Estimates from a network trained on simulations:

Calculations on C₆H₄N₂S₇ (#4) with ML-DFT (r2SCAN) yield a r2SCAN gap without SOC of 1.6 eV.

Calculations on Cs4OBr2 (I4/mmm) with ML-DFT (r2SCAN) yield a r2SCAN gap without SOC of 1.2 eV.

Calculations on CsRb₂AlCuP₁₂ (#4) with ML-DFT (r2SCAN) yield a r2SCAN gap without SOC of 1.1 eV.

Calculations on CaKGdF₆ (#102) with ML-DFT (r2SCAN) yield a r2SCAN gap without SOC of 6.8 eV.

Calculations on FrReOF6 (P21/c) with ML-DFT (r2SCAN) yield a r2SCAN gap without SOC of 3.6 eV.

Calculations on Cs₂ThUS₆ (#12) with ML-DFT (r2SCAN) yield a r2SCAN gap without SOC of 1.1 eV.

With ML-DFT (r2SCAN), we obtain for C14H15S3O4 (P-1) a r2SCAN gap without SOC of 1.0 eV.

Calculations on Mg₂TlSb₂O₈ (#146) with ML-DFT (r2SCAN) yield a r2SCAN gap without SOC of 0.9 eV.

Calculations on NaCeTaO₅ (#15) with ML-DFT (r2SCAN) yield a r2SCAN gap without SOC of 2.3 eV.

Calculations on Na2CaHfS4 (P2/m) with ML-DFT (r2SCAN) yield a r2SCAN gap without SOC of 1.6 eV.

With ML-DFT (r2SCAN), we obtain for Ba₂EuS₃ (#71) a r2SCAN gap without SOC of 0.3 eV.

Calculations on KCeTaO₅ (#15) with ML-DFT (r2SCAN) yield a r2SCAN gap without SOC of 2.3 eV.

Calculations on NiGe2O3 (P42/mnm) with ML-DFT (r2SCAN) yield a r2SCAN gap without SOC of 0.9 eV.

With ML-DFT (r2SCAN), we obtain for CsCaAsO4 (P21/m) a r2SCAN gap without SOC of 4.7 eV.

Calculations on Ga₃₁SbO₄₈ (#1) with ML-DFT (r2SCAN) yield a r2SCAN gap without SOC of 1.6 eV.

With ML-DFT (r2SCAN), we obtain for scandium pyrosilicate (#14) a r2SCAN gap without SOC of 5.1 eV.

Calculations on Rb6ReTcO10 (C2/c) with ML-DFT (r2SCAN) yield a r2SCAN gap without SOC of 1.8 eV.

With ML-DFT (r2SCAN), we obtain for Pd(NH₃)CN (#57) a r2SCAN gap without SOC of 0.9 eV.

With ML-DFT (r2SCAN), we obtain for H₁₅C₁₆Br₄ClO₂ (#1) a r2SCAN gap without SOC of 3.3 eV.

With ML-DFT (r2SCAN), we obtain for Rb2K2BaAs2 (R-3m) a r2SCAN gap without SOC of 0.6 eV.

Calculations on Rb₄PdAs₂Se₈ (#2) with ML-DFT (r2SCAN) yield a r2SCAN gap without SOC of 1.4 eV.

Calculations on NaInSnO₄ (#74) with ML-DFT (r2SCAN) yield a r2SCAN gap without SOC of 2.6 eV.

With ML-DFT (r2SCAN), we obtain for Hf₇ZrZn₆Ge₉O₄₀ (#3) a r2SCAN gap without SOC of 3.9 eV.

Calculations on Al2BiSb (I-42d) with ML-DFT (r2SCAN) yield a r2SCAN gap without SOC of 1.1 eV.